# Surrogate-model predictions for known or invented materials

pyrochlore sodium tantalate
functional: ML-r2SCAN
remark: without LO-TO splitting
highest phonon wavenumber at q = 0 (without LO–TO splitting): 928 1/cm

AlIn3Bi12O24 (aluminum indium bismuth oxide) (P-1, No. 2)
functional: ML-r2SCAN
remark: without LO-TO splitting
highest phonon wavenumber at q = 0 (without LO–TO splitting): 701 1/cm

NiSc5AsS7 (P-1, No. 2)
functional: ML-r²SCAN+rVV10
remark: without LO-TO splitting
highest phonon wavenumber at q = 0 (without LO–TO splitting): 354 1/cm

calcium pyrotantalate (Ca2Ta2O7) (C2/m, No. 12)
functional: ML-r2SCAN
remark: without LO-TO splitting
highest phonon wavenumber at q = 0 (without LO–TO splitting): 907 1/cm

Al3Ga3Ir2O12 (aluminum gallium iridium oxide) (P-3, No. 147)
functional: ML-r2SCAN
remark: without LO-TO splitting
highest phonon wavenumber at q = 0 (without LO–TO splitting): 797 1/cm

Y7TiNb8O32 (C2)
functional: ML-r²SCAN+U
remark: without LO-TO splitting
highest phonon wavenumber at q = 0 (without LO–TO splitting): 827 1/cm

Cu-Ag compound CuAg5 (P-62m, No. 189)
functional: ML-r2SCAN
remark: without LO-TO splitting
highest phonon wavenumber at q = 0 (without LO–TO splitting): 186 1/cm

CdNa4OF4 (P4/mmm, No. 123)
functional: ML-r2SCAN
remark: without LO-TO splitting
highest phonon wavenumber at q = 0 (without LO–TO splitting): 450 1/cm

ZnV2O4 (zinc vanadium oxide) (I4_1/a, No. 88)
functional: ML-PBEsol+U
remark: without LO-TO splitting
highest phonon wavenumber at q = 0 (without LO–TO splitting): 660 1/cm

Cd2TeS (I-42d)
functional: ML-r²SCAN+rVV10
remark: without LO-TO splitting
highest phonon wavenumber at q = 0 (without LO–TO splitting): 273 1/cm

BeZn8CdS10 (beryllium zinc cadmium sulfide) (Pmm2, No. 25)
functional: ML-HSE06
remark: without LO-TO splitting
highest phonon wavenumber at q = 0 (without LO–TO splitting): 514 1/cm

C12H15BN2 (P2_1/m, No. 11)
functional: ML-r²SCAN+rVV10
remark: without LO-TO splitting
highest phonon wavenumber at q = 0 (without LO–TO splitting): 3242 1/cm